Within ML-DFT-r2SCAN, Zr4Ga2Se (#12) is found to have an electron-phonon resistivity at 300 K of 55 μΩ·cm.

Within ML-DFT-r2SCAN, TiAsSe (#71) is found to have an electron-phonon resistivity at 300 K of 45.5 μΩ·cm.